Output of a DFT surrogate (not calculations):

| Compound | Method | Remark | E<sub>c</sub> − E<sub>F</sub> at the interface [eV] |
|---|---|---|---|
| Ta<sub>2</sub>Ni (101)/Na<sub>2</sub>Te (110) interface | ML-r2SCAN+rVV10 with HSE06 band edges | this method failed a lab check | 0.4 |
| Ti<sub>9</sub>Se<sub>2</sub> (010)/CdF<sub>2</sub> (111) interface, coincidence cell 2 | ML-r2SCAN+rVV10 with HSE06 band edges | this method failed a lab check | 0.2 |
| BaMoO<sub>3</sub> (100)/NaTmS<sub>2</sub> (10-14) interface, coincidence cell 2 | ML-r2SCAN+rVV10 with HSE06 band edges | this method failed a lab check; 4f levels left out | 1.3 |
| Fm-3m Rh(110) on I41/amd ScVO4(101) | ML-r2SCAN+rVV10 with HSE06 band edges | this method failed a lab check | 0.6 |
| TiN (100)/Rb<sub>2</sub>HgO<sub>2</sub> (001) interface | ML-r2SCAN+rVV10 with HSE06 band edges | this method failed a lab check | 1.8 |
| TaB<sub>2</sub> (0001)/KI (100) interface | ML-r2SCAN+rVV10 with HSE06 band edges | this method failed a lab check | 1.8 |
| Ta<sub>5</sub>B<sub>6</sub> (010)/SrZrN<sub>2</sub> (10-14) interface | ML-r2SCAN+rVV10 with HSE06 band edges | this method failed a lab check | -0.2 |
| YSe (100)/ScF<sub>3</sub> (110) interface | ML-r2SCAN+rVV10 with HSE06 band edges | this method failed a lab check | 1.0 |
| SrTl (100)/tetragonal GeO<sub>2</sub> (110) interface, coincidence cell 3 | ML-r2SCAN+rVV10 with HSE06 band edges | this method failed a lab check | 0.1 |
| ZrC (100)/SrGa<sub>2</sub>S<sub>4</sub> (110) (Cccm) interface, coincidence cell 2 | ML-r2SCAN+rVV10 with HSE06 band edges | this method failed a lab check | 1.3 |
| R-3m Bi(0001) on Fm-3m CaO(100) | ML-r2SCAN+rVV10 with HSE06 band edges | this method failed a lab check | 3.6 |
| P42/mnm RuO2(101) on P63mc GaN(0001)A | ML-r2SCAN+rVV10 with HSE06 band edges | this method failed a lab check | 1.4 |
| Au (110)/hexagonal CaTe (10-10) interface | ML-r2SCAN+rVV10 with HSE06 band edges | this method failed a lab check | 1.8 |
| P6/mmm YbSi2(11-20) on F-43m ZnS(110) | ML-r2SCAN+rVV10 with HSE06 band edges | this method failed a lab check | 1.4 |
| Nb (110)/BaBiO<sub>3</sub> (111) interface | ML-r2SCAN+rVV10 with HSE06 band edges | this method failed a lab check | -0.4 |
| CuAu (101)/tetragonal PdF<sub>4</sub> (001) interface | ML-r2SCAN+rVV10 with HSE06 band edges | this method failed a lab check | 0.7 |
| NbSb<sub>2</sub> (20-1)/hexagonal CdSe (10-10) interface | ML-r2SCAN+rVV10 with HSE06 band edges | this method failed a lab check | 0.3 |
| Fe<sub>3</sub>O<sub>4</sub> (100)/4H SiC (0001)B interface, coincidence cell 2 | ML-r2SCAN+rVV10 with HSE06 band edges | this method failed a lab check | 1.7 |
| Na (100)/Sr<sub>3</sub>SiO<sub>5</sub> (110) interface | ML-r2SCAN+rVV10 with HSE06 band edges | this method failed a lab check | 2.0 |
| WC (10-10)/SrMg<sub>2</sub>As<sub>2</sub> (0001) interface | ML-r2SCAN+rVV10 with HSE06 band edges | this method failed a lab check | 1.0 |
| Fm-3m Co(111) on C2/m MgMoO4(110) | ML-r2SCAN+rVV10 with HSE06 band edges | this method failed a lab check | 1.2 |
| Pm-3m YPd3(110) on Cmcm Al2TiO5(010) | ML-r2SCAN+rVV10 with HSE06 band edges | this method failed a lab check | 0.5 |
| R-3m Bi(0001) on I-42d AgInTe2(001) | ML-r2SCAN+rVV10 with HSE06 band edges | this method failed a lab check | 0.3 |
| CuSe<sub>2</sub> (101)/ZnAl<sub>2</sub>O<sub>4</sub> (100) interface, coincidence cell 3 | ML-r2SCAN+rVV10 with HSE06 band edges | this method failed a lab check | 2.6 |
| P-31c Ti3O(10-10) on Fm-3m CaO(100) | ML-r2SCAN+rVV10 with HSE06 band edges | this method failed a lab check | 0.8 |
| PdSi (101)/CuInTe<sub>2</sub> (110) interface | ML-r2SCAN+rVV10 with HSE06 band edges | this method failed a lab check | 0.4 |
| Mo<sub>2</sub>N (001)/tetragonal BaTiO<sub>3</sub> (100) interface | ML-r2SCAN+rVV10 with HSE06 band edges | this method failed a lab check | 0.2 |
| P-6m2 MoP(10-10) on Pnma Mg2SiO4(010) | ML-r2SCAN+rVV10 with HSE06 band edges | this method failed a lab check | 2.9 |
| CuAu (110)/AlInN<sub>2</sub> (110) [wurtzite (10-10)] interface | ML-r2SCAN+rVV10 with HSE06 band edges | this method failed a lab check | 0.8 |
| TiSe<sub>2</sub> (0001)/As<sub>2</sub>Te<sub>3</sub> (201) interface | ML-r2SCAN+rVV10 with HSE06 band edges | this method failed a lab check | 0.6 |
| Al (111)/MgPSe<sub>3</sub> (0001) interface | ML-r2SCAN+rVV10 with HSE06 band edges | this method failed a lab check | 1.3 |
| Hf<sub>3</sub>Al<sub>3</sub>C<sub>5</sub> (0001)/rhombohedral LaAlO<sub>3</sub> (10-14) interface | ML-r2SCAN+rVV10 with HSE06 band edges | this method failed a lab check | 0.9 |